Machine-learning estimates, not calculations

Q: What does estimated HSE06 give for Zr on Cu's site next to interstitial Cr in cuprite Cu2O (remark: shallow levels aren't counted)?
A: The ε(+1/0) − E_V is 1.5 eV.